Machine-learning estimates, not calculations

## hexagonal BaAg$_{5}$(10-10) deposited on tetragonal NbAs(101)
surrogate r2SCAN+rVV10 results
work of separation per unit area: 2 J/m²

## rhombohedral Ti$_{5}$Al$_{2}$C$_{3}$(0001) deposited on anti-ThCr2Si2-type La$_{2}$BiO$_{2}$(101)
surrogate r2SCAN+rVV10 results
work of separation per unit area: 2.44 J/m²